Machine-learning estimates, not calculations

According to ML-predicted r2SCAN+rVV10, AgBr(111) on top of Sr₂NBr(101̄1) has an ideal work of separation of 1.24 J/m2. At the ML-predicted r2SCAN+rVV10 level, SrHg(100) on top of Ir₂Si(001) shows an ideal work of separation of 2.82 J/m2. At the ML-predicted r2SCAN+rVV10 level, P63/m Nb3Se4(10-10) on P-3m1 Co2AlSi2(0001) shows an ideal work of separation of 1.6 J/m2. At the ML-predicted r2SCAN+rVV10 level, BaPd(010) on top of BeS(110) (remark: this method failed a lab check: work of separation) shows an ideal work of separation of 0.51 J/m2. According to ML-predicted r2SCAN+rVV10, Li₂S(110) on top of ZnSnP₂(110) has an ideal work of separation of 1.2 J/m2. At the ML-predicted r2SCAN+rVV10 level, KCl(110) on top of As₂Te₃(201) shows an ideal work of separation of 0.2 J/m2. At the ML-predicted r2SCAN+rVV10 level, AlF₃(011̄2) on top of SrGd₂O₄(001) shows an ideal work of separation of 1.1 J/m2. According to ML-predicted r2SCAN+rVV10, ZrS₃(001) on top of InP(110) has an ideal work of separation of 0.24 J/m2.